{"formula": "AlAsSb (Sb fraction 0.875)/CdSe on a (001) GaSb substrate", "xc": "ML-HSE06+SOC", "remark": "this method failed a lab check", "electron barrier from AlAs0.125Sb0.875 into CdSe [eV]": -1.22}
{"formula": "Er2O6S", "sg": "C2/c", "case": "(110) surface", "xc": "ML-r²SCAN", "remark": "4f levels left out", "valence band maximum below the vacuum level [eV]": 6.88}